{"formula": "SrZnO₂ (100) covered by Ti (0001), fit 2", "xc": "ML-r2SCAN+rVV10", "shortest nearest-neighbor distance across the interface [angstrom]": 1.93}
{"formula": "B (11-20) covered by Pd (100)", "xc": "ML-r2SCAN+rVV10", "shortest nearest-neighbor distance across the interface [angstrom]": 2.03}
{"formula": "P42/mnm MnO2(100) on I41/amd Mg2NF(001)", "xc": "ML-r2SCAN+rVV10", "shortest nearest-neighbor distance across the interface [angstrom]": 1.88}
{"formula": "TiS₂ (0001) covered by Cr (100)", "xc": "ML-r2SCAN+rVV10", "shortest nearest-neighbor distance across the interface [angstrom]": 2.34}
{"formula": "rhombohedral GeTe (11-20) covered by LiRhO₂ (10-14)", "xc": "ML-r2SCAN+rVV10", "shortest nearest-neighbor distance across the interface [angstrom]": 1.93}
{"formula": "tetragonal HfO₂ (001) covered by PtSb (10-10)", "xc": "ML-r2SCAN+rVV10", "shortest nearest-neighbor distance across the interface [angstrom]": 2.57}
{"formula": "As₂Te₃ (001) covered by AlB2-type YSi₂ (10-10)", "xc": "ML-r2SCAN+rVV10", "shortest nearest-neighbor distance across the interface [angstrom]": 2.46}
{"formula": "Pm-3m MgPd(110) on P21/c TaON(111), fit 2", "xc": "ML-r2SCAN+rVV10", "shortest nearest-neighbor distance across the interface [angstrom]": 1.98}
{"formula": "P42/mnm CoGa3(111) on P-4m2 Ga2AsP(100) [zincblende (110)]", "xc": "ML-r2SCAN+rVV10", "shortest nearest-neighbor distance across the interface [angstrom]": 2.29}
{"formula": "LaP (100) covered by CaF₂ (110)", "xc": "ML-r2SCAN+rVV10", "shortest nearest-neighbor distance across the interface [angstrom]": 2.56}
{"formula": "PtZrO₄ (110) [P-1] [baddeleyite (110)] covered by Ca₄P₂O (001)", "xc": "ML-r2SCAN+rVV10", "shortest nearest-neighbor distance across the interface [angstrom]": 2.15}
{"formula": "Ca₄Bi₂O (001) covered by CaNb₂O₆ (100)", "xc": "ML-r2SCAN+rVV10", "shortest nearest-neighbor distance across the interface [angstrom]": 2.34}